## K$_{2}$O$_{9}$P$_{2}$SrV [Pnma]
ML-r²SCAN+U results
magnetisation: 0.051 T